According to ML-r2SCAN, Mn3Mg3Pt2Ag (space group P-62m) has a hydrostatic bulk modulus of 99 GPa.
According to ML-r²SCAN+rVV10, Rb2Se2 (space group P-62m) has an electron mass (along c) of 0.157 m_e.
At the ML-r2SCAN level, Sr2Sc2Ga (space group Cmmm) shows a transverse sound speed of 2.27 km/s.
At the ML-r2SCAN level, ZrRhSb (space group Pnma) shows a resistivity times mean free path along worst axis of 159 ×10⁻¹⁶ Ω m².